{"compound": "Cr(110) on MgO(001) (rock salt structure)", "method": "ML-r2SCAN+rVV10", "remark": "this method failed a lab check", "work of separation [J/m²]": 0.92}
{"compound": "cadmium fluoride (110) (fluorite structure) with a palladium(111) overlayer", "method": "ML-r2SCAN+rVV10", "remark": "this method failed a lab check", "work of separation [J/m²]": 1.08}
{"compound": "hafnium carbide (110) (rock salt structure) with a thallium(0001) overlayer", "method": "ML-r2SCAN+rVV10", "remark": "this method failed a lab check", "work of separation [J/m²]": 2.09}
{"compound": "lanthanum hexaboride (111) (calcium hexaboride structure) with a CuZn(110) overlayer", "method": "ML-r2SCAN+rVV10", "remark": "this method failed a lab check", "work of separation [J/m²]": 1.65}
{"compound": "rhenium diboride (11−20) (rhenium diboride structure) with an antimony(0001) overlayer", "method": "ML-r2SCAN+rVV10", "remark": "this method failed a lab check", "work of separation [J/m²]": 1.78}
{"compound": "Ru(0001) on V-ended VB2(0001) (aluminium diboride structure)", "method": "ML-r2SCAN+rVV10", "remark": "this method failed a lab check", "work of separation [J/m²]": 6.05}
{"compound": "zinc gallate (001) (spinel structure) with a gold(001) overlayer", "method": "ML-r2SCAN+rVV10", "remark": "this method failed a lab check", "work of separation [J/m²]": 0.99}
{"compound": "lithium chloride (001) (rock salt structure) with a nickel(001) overlayer", "method": "ML-r2SCAN+rVV10", "remark": "this method failed a lab check", "work of separation [J/m²]": 0.56}